ML-r2SCAN gives a (1 1 0)-oriented Sc7HfAg4Zn4 surface (space group P4_2/mmc, #131) a surface energy of 1.42 J/m^2.
ML-r2SCAN predicts that a (0 0 1)-oriented MgNiBi surface (space group P4/nmm, #129) has a surface energy of 0.46 J/m^2.